Pm3̄m LaAlO₃ (110) on top of P6₃mc InN (0001)A
functional: ML-r²SCAN+rVV10
remark: this method failed a lab check
ideal work of separation: 1.7 J/m2

Al₄Au₃SrY₅ in I4/mmm, No. 139
functional: ML-r2SCAN
shear modulus of elasticity: 33 GPa